Rough figures, taken from calculations and perturbed at random

Formula; System; Theory; Remark; Complex binding energy, Mg_Si(-1) + v_Si(0) → Mg_Si–v_Si(-1) [eV]
4H-SiC; empty Si lattice site with Mg at a site normally held by Si as its nearest neighbour; approximate HSE06; "Mg_Si–v_Si(-1) can rearrange into a lower defect; the host may rearrange around Mg_Si–v_Si(-1); Mg_Si–v_Si can rearrange into a lower defect; v_Si can rearrange into a lower defect"; 0.52